In place of calculations or measurements, all entries below give a machine-learned model's estimate of what the named method would yield. Some random noise has been added.

[surrogate DFT-HSE06] The E_bind for neutral defects (energy released on pairing) for silicon-site sodium next to an interstitial sulfur atom in quartz (SiO2) (P3221) is 7.71 eV.
System: Ga on Sc's site next to interstitial W in cubic Sc2O3 (Ia-3); functional: surrogate DFT-HSE06; binding energy Eb (neutral pair from neutral constituents, energy released on pairing): about 0.5 eV.
Based on surrogate DFT-HSE06, the pair binding energy (energy released on pairing) for neutral pair from neutral constituents for tin substituting for aluminum adjacent to an aluminum monovacancy in AlAs (aluminum arsenide) is estimated at about 2.04 eV.
Within the surrogate DFT-HSE06 approximation, the pair binding energy (neutral pair from neutral constituents, energy released on pairing) for the bismuth-nickel pair (Bi_{O}–Ni_{i}) in tetragonal GeO2 takes the value about 2.17 eV.
For reference, the surrogate DFT-HSE06 binding energy (positive if they attract) (between neutral defects) for the V_In–S_i complex in bixbyite In2O3 is 6.9 eV.
Entry for the complex formed by gallium-site niobium and a vacancy on the oxygen sublattice in beta-Ga2O3 (C2/m): surrogate DFT-HSE06 binding energy (positive if bound) for neutral defects = -0.6 eV.
With the surrogate DFT-HSE06 functional, the pairing energy for neutral pair from neutral constituents (positive means attraction) for the Fe_Zn–In_Zn complex in zinc selenide works out to about 1.0 eV.
Result for one F atom adsorbed on the sheet and P substituting for S in adjacent positions in the MoS2 monolayer lattice, surrogate DFT-HSE06 level, defect-pair binding energy (all species neutral, positive for attraction): 2.6 eV.
Note that the surrogate DFT-HSE06 association energy (> 0 is attractive) for neutral pair from neutral constituents for the In_Ge–V_O pair in rutile GeO2 (P42/mnm, no. 136) is about 2.7 eV.
The surrogate DFT-HSE06 result for the binding energy (separated minus paired, all defects neutral) of one Li atom adsorbed on the sheet next to one Ge atom in place of a host Te atom in MoTe2 monolayer is 1.5 eV.
With the surrogate DFT-HSE06 functional, the pair binding energy (positive means attraction) for neutral pair from neutral constituents for the vacancy-Ni pair (VO–NiLa) in hexagonal La$_{2}$O$_{3}$ works out to 1.58 eV.
Turning to Cl on the Sb site adjacent to a Ga vacancy (ClSb–VGa) in zinc-blende gallium(III) antimonide, the surrogate DFT-HSE06 binding energy of the complex (neutral pair from neutral constituents, energy cost of separating the pair) amounts to about 1.8 eV.
